# Properties predicted by machine learning for real and hypothetical materials

Task: estimate the ML-DFT-r2SCAN result for V6AgAl (space group Pm-3).
Answer: elastic tensor component C11 246 GPa

Task: estimate the ML-DFT-r2SCAN result for Fr3Cr11S18 (space group C2/m, no. 12).
Answer: elastic tensor component C11 110 GPa

Task: estimate the ML-DFT-r2SCAN result for Mg2ScTaO6 (space group R3, no. 146).
Answer: elastic tensor component C11 316 GPa

Q: What does ML-DFT-r2SCAN give for SrYZnIn (space group F-43m)?
A: The elastic tensor component C11 is 67 GPa.

Q: What does ML-r2SCAN+rVV10 give for Rb3Ca3AlAs4 (space group P63mc, no. 186)?
A: The elastic tensor component C11 is 57 GPa.

Q: What does ML-r2SCAN+U give for BiZnCrO5 (space group P21/c)?
A: The elastic tensor component C11 is 110 GPa.

Q: What does ML-DFT-r2SCAN give for HgScTe (space group P4/nmm, no. 129)?
A: The elastic tensor component C11 is 77 GPa.

Q: What does ML-DFT-r2SCAN give for TlAgV2O4F4 (space group P2/c, no. 13)?
A: The elastic tensor component C11 is 67 GPa.

Q: What does ML-DFT-r2SCAN give for Nb4NiSi (space group P4/mcc, no. 124)?
A: The elastic tensor component C11 is 339 GPa.

Task: estimate the ML-DFT-r2SCAN result for CaThP2 (space group R-3m).
Answer: elastic tensor component C11 141 GPa

Q: What does ML-DFT-r2SCAN give for Y24Ag8BrN28F3 (space group P4/mmm, no. 123)?
A: The elastic tensor component C11 is 258 GPa.

Q: What does ML-DFT-r2SCAN give for Sr2Pt2Ga3In (space group Cm, no. 8)?
A: The elastic tensor component C11 is 93 GPa.

Task: estimate the ML-DFT-r2SCAN result for Ca3Zn3W2Se8S4 (space group Ia-3d, no. 230).
Answer: elastic tensor component C11 76 GPa

Q: What does ML-r2SCAN+U give for Hf15MnO32 (space group P1, no. 1)?
A: The elastic tensor component C11 is 354 GPa.

Task: estimate the ML-DFT-r2SCAN result for C16H15FO4 (space group P-1, no. 2).
Answer: elastic tensor component C11 17 GPa

Task: estimate the ML-DFT-r2SCAN result for Nb2Co2AlSb (space group I-42d).
Answer: elastic tensor component C11 322 GPa